Q: What does ML-r2SCAN with hybrid band edges give for the a-Al0.9Y0.1O0.91N0.39–gallium nitride interface (remark: a learned potential made the glass; this method failed a lab check)?
A: The electron barrier is 1.84 eV.

Q: What does ML-r²SCAN give for the (120) surface of Se2Au5Ge3 (space group Ibam)?
A: The work function is 4.89 eV.

Q: What does ML-r2SCAN+U give for SrY2In2O7 (space group P-1)?
A: The estimated band gap is 3.10 eV.

Task: estimate the ML-r2SCAN with hybrid band edges result for the a-Ti0.6Hf0.4O2–single-layer tungsten disulfide interface (remark: a learned potential made the glass; this method failed a lab check).
Answer: electron barrier 0.50 eV

Q: What does ML-r²SCAN give for paired Ga-on-Ru and Ru-on-Ga antisites in orthorhombic Ga2RuAg (space group Pnma) (charge: 0)?
A: The energy to exchange two nearby atoms is 1.68 eV.

Q: What does ML-r2SCAN+rVV10 with HSE06 band edges give for Al(001) on LaScO3(001) (orthorhombic perovskite structure)?
A: The electron barrier is 1.67 eV.

Q: What does ML-r2SCAN with HSE06 band edges give for CoAl on Ge(111) (remark: this method failed a lab check)?
A: The electron barrier is 0.57 eV.

Q: What does an ML model of a dielectric-dependent hybrid with spin–orbit coupling give for the junction between β-Al1.25In0.25Ga0.5O3 and β-(AlxGa1−x)2O3 (x = 0.125), strained to β-Al1.5Ga0.5O3 (−201) (remark: this method failed a lab check)?
A: The electron barrier from the first layer into the second is -0.54 eV.